# Output of a DFT surrogate for materials that may not exist (not simulated directly)

When Re in Cu at 500 K is calculated with ML-r²SCAN, the grain-boundary segregation free energy ΔG_seg is -0.26 eV.

We ran ML-r²SCAN on N in Cu at 850 K and found that its grain-boundary segregation free energy ΔG_seg is -0.57 eV.

When the Co impurity in Ti at T = 850 K is calculated with ML-r²SCAN, the grain-boundary segregation free energy ΔG_seg is -0.66 eV.

We ran ML-r²SCAN on Hf in Rh at 650 K and found that its grain-boundary segregation free energy ΔG_seg is -0.34 eV.

We ran ML-r²SCAN on the Zr impurity in Ir at T = 900 K and found that its grain-boundary segregation free energy ΔG_seg is -0.73 eV.

When Cd in Cu at 650 K is calculated with ML-r²SCAN, the grain-boundary segregation free energy ΔG_seg is -0.50 eV.

When Mg-doped hcp-Co at 600 K is calculated with ML-r²SCAN, the grain-boundary segregation free energy ΔG_seg is -0.46 eV.

We ran ML-r²SCAN on the N impurity in Ta at T = 400 K and found that its grain-boundary segregation free energy ΔG_seg is -1.34 eV.

We ran ML-r²SCAN on the Tc impurity in Ni at T = 800 K and found that its grain-boundary segregation free energy ΔG_seg is -0.22 eV.

We ran ML-r²SCAN on the Sr impurity in Pt at T = 700 K and found that its grain-boundary segregation free energy ΔG_seg is -1.48 eV.

We ran ML-r²SCAN on Zn in W at 600 K and found that its grain-boundary segregation free energy ΔG_seg is -0.91 eV.

When the W impurity in Al at T = 750 K is calculated with ML-r²SCAN, the grain-boundary segregation free energy ΔG_seg is -0.35 eV.

We ran ML-r²SCAN on the Rh impurity in Cu at T = 800 K and found that its grain-boundary segregation free energy ΔG_seg is -0.13 eV.

We ran ML-r²SCAN on the Tc impurity in Ir at T = 600 K and found that its grain-boundary segregation free energy ΔG_seg is -0.06 eV.

We ran ML-r²SCAN on I in Ir at 600 K and found that its grain-boundary segregation free energy ΔG_seg is -1.80 eV.

When As-doped hcp-Co at 750 K is calculated with ML-r²SCAN, the grain-boundary segregation free energy ΔG_seg is -0.49 eV.

We ran ML-r²SCAN on the F impurity in Ni at T = 800 K and found that its grain-boundary segregation free energy ΔG_seg is -1.42 eV.

When Zr in Ir at 500 K is calculated with ML-r²SCAN, the grain-boundary segregation free energy ΔG_seg is -0.79 eV.

When the Se impurity in Al at T = 500 K is calculated with ML-r²SCAN, the grain-boundary segregation free energy ΔG_seg is -0.92 eV.

When the I impurity in Ta at T = 600 K is calculated with ML-r²SCAN, the grain-boundary segregation free energy ΔG_seg is -1.24 eV.

We ran ML-r²SCAN on the In impurity in Ni at T = 600 K and found that its grain-boundary segregation free energy ΔG_seg is -0.74 eV.

We ran ML-r²SCAN on the Ba impurity in Ta at T = 600 K and found that its grain-boundary segregation free energy ΔG_seg is -1.69 eV.

We ran ML-r²SCAN on the S impurity in Ni at T = 900 K and found that its grain-boundary segregation free energy ΔG_seg is -1.19 eV.

We ran ML-r²SCAN on the In impurity in Mo at T = 800 K and found that its grain-boundary segregation free energy ΔG_seg is -0.90 eV.

We ran ML-r²SCAN on the Tc impurity in W at T = 550 K and found that its grain-boundary segregation free energy ΔG_seg is -0.64 eV.

When the Al impurity in Ta at T = 450 K is calculated with ML-r²SCAN, the grain-boundary segregation free energy ΔG_seg is -0.60 eV.

When the Au impurity in Ti at T = 600 K is calculated with ML-r²SCAN, the grain-boundary segregation free energy ΔG_seg is -0.34 eV.

When Hf in Ni at 750 K is calculated with ML-r²SCAN, the grain-boundary segregation free energy ΔG_seg is -0.88 eV.

We ran ML-r²SCAN on the Li impurity in Cu at T = 650 K and found that its grain-boundary segregation free energy ΔG_seg is -0.24 eV.

We ran ML-r²SCAN on the Hg impurity in Cu at T = 500 K and found that its grain-boundary segregation free energy ΔG_seg is -0.54 eV.

When Fe in Cu at 600 K is calculated with ML-r²SCAN, the grain-boundary segregation free energy ΔG_seg is -0.15 eV.

When the Hg impurity in Ir at T = 550 K is calculated with ML-r²SCAN, the grain-boundary segregation free energy ΔG_seg is -1.00 eV.